Machine-learning estimates for possibly hypothetical materials

According to ML-DFT (r2SCAN), La2Sn5 on AlAs(001) has an interface energy of 0.1 J/m².